{"compound": "PuNp3O8", "space_group": "No. 166", "system": "neutral O monovacancy, O-rich", "method": "ML-r²SCAN", "defect formation enthalpy ΔH_f [eV]": 5.07}
{"compound": "Rb2SnGe3Te5S5", "space_group": "No. 15", "method": "ML-r2SCAN+rVV10", "K_0 [GPa]": 15.5}
{"compound": "Sc6Tl6Ga3Ni2", "space_group": "No. 191", "method": "ML-r²SCAN", "K_0 [GPa]": 78}
{"compound": "a-SiO2/(Be,Mg)O_x/a-HfO2 (interlayer with Be:Mg = 50:50 and 10.9×10¹⁴ cations cm⁻²)", "method": "ML-r²SCAN", "remark": "a learned potential made the glass; this method failed a lab check; the HfO2 is largely crystalline", "V_t shift [V]": -0.148}
{"compound": "Zn0.1875Cd0.8125Te/Zn0.375Cd0.5625Mg0.0625Te on Cd0.5Mg0.5Te(110)", "method": "ML-HSE06 + spin-orbit coupling", "remark": "this method failed a lab check", "VBO (first layer relative to the second layer) [eV]": 0.01}
{"compound": "amorphous Na67B27P6 oxide", "method": "ML-r2SCAN+rVV10", "remark": "a learned potential made the glass", "formation energy [eV/atom]": -2.30}
{"compound": "CaSn3S4", "space_group": "No. 146", "system": "at 300 K", "method": "ML-r2SCAN+rVV10", "κ_lat without phonon-isotope scattering [W/m-K]": 1.23}
{"compound": "amorphous Ti63Ca32B5", "method": "ML-r²SCAN", "remark": "a learned potential made the glass", "formation energy [eV/atom]": 0.22}